The (0001) surface plane of rhombohedral Mg$_4$FeS$_5$ (No. 166) (from the bulk band edges) was studied in ML-hybrid DFT (HSE06), where its IP equals 6.10 eV.